Neural-network predictions for possibly hypothetical materials (not calculations)

ML-r²SCAN+rVV10 run on Ni2BiTe [P-6m2], (20-21) surface finished: surface energy γ = 0.87 J m-2
an ML model of a dielectric-dependent hybrid + spin-orbit coupling run on interface of La0.5Bi0.5Ga0.5Y0.5O3 with KTaO3 (substrate: SrSnO3(001)) (remark: this method failed a lab check) finished: VBO (La0.5Bi0.5Ga0.5Y0.5O3 relative to KTaO3) = 0.75 eV
ML-r²SCAN on a learned potential's paths run on yttrium oxide [Ia-3, cubic], oxygen diffusion via vacancies, ion charge: -2, path: the easiest finished: activation energy for migration = 1.00 eV
ML-DFT (r2SCAN) run on LaY5N6 [C2/m] finished: bulk elastic modulus = 163 GPa
ML-r²SCAN+D3 run on amorphous Ge31As19Sb15S35 (remark: a learned potential made the glass) finished: predicted E_gap (excl. tail states) = 1.33 eV
ML-hybrid DFT (HSE06) run on amorphous Si0.69Y0.24Al0.07O1.342N0.335 (remark: a learned potential made the glass) finished: predicted Eg (with band tails) = 4.78 eV
ML-r²SCAN+rVV10 run on monolayer SnSe2 on TiSe2 finished: unrelaxed W_sep = 0.24 J m-2
an ML model of the study of adsorption in HSE06 (starting from r²SCAN's structures) run on Mn4Nb2O9 [P-3c1, trigonal], (0001) slab finished: adsorption energy E_ads of OH calculated with the HSE06 hybrid functional = 0.44 eV
ML-DFT (r2SCAN) run on In3GaO6 [Ia-3, cubic], point defect Va_O^{×}, O-rich limit finished: E_form = 4.01 eV
an ML model of a dielectric-dependent hybrid + spin-orbit coupling run on interface of CaZrO3 with LaxBi1−xGaO3 (x = 0.5) (substrate: K0.5Ag0.5NbO3(001)) (remark: this method failed a lab check) finished: VBO (CaZrO3 relative to La0.5Bi0.5GaO3) = -1.10 eV
ML-r²SCAN+rVV10 run on P4H7NaF2N2O2 [P21/c, monoclinic] finished: effective hole mass = 5.5 m0
ML-HSE06 + spin-orbit coupling run on In0.1875Ga0.8125As0.0625Sb0.9375/In0.6875Al0.3125As on AlAs0.125Sb0.875(001) (remark: this method failed a lab check) finished: CBO (In0.6875Al0.3125As relative to In0.1875Ga0.8125As0.0625Sb0.9375) = -0.35 eV
ML-DFT (r2SCAN) run on Tm4Se3S3 [I213, cubic], temperature: 300 K finished: isotopically pure lattice thermal conductivity = 2.26 W/(m K)
ML-r²SCAN, averaged at 300 K, over all directions run on Mg3ZnO4 [Cmmm, orthorhombic] finished: mean hole effective mass mh* = 1.65 m0
ML-r²SCAN+rVV10 run on zinc telluride [P6222, hexagonal], (10-11) slab finished: surface energy γ = 0.40 J m-2
ML-DFT (r2SCAN) run on manganese diselenide [Pa-3, cubic], (100) slab finished: valence band maximum below the vacuum level = 5.10 eV